Estimated by a model fitted to DFT

Crystal & Method & Remark & W$_{sep}$ [J/m2] \\
\hline
cubic TiRu(111)/bcc K(110) interface & surrogate r2SCAN+rVV10 & - & 1.21 \\
Pm-3m YB6(110) on R-3m KYS2(10-14) & surrogate r2SCAN+rVV10 & this method failed a lab check: work of separation & 1.19 \\
rock-salt PaN(100)/cubic TiN(100) interface & surrogate r2SCAN+rVV10 & - & 1.97 \\
P63/mmc Re(10-10) on Pm-3m TmMg(100) & surrogate r2SCAN+rVV10 & - & 3.6 \\